Within ML-r2SCAN, Nb2TeSe2 in P3, trigonal is found to have a modulus of elasticity in shear of 44.2 GPa. PbZrO4 in Cmmm, orthorhombic was studied in ML-r2SCAN+rVV10, where its bulk modulus K equals 183 GPa.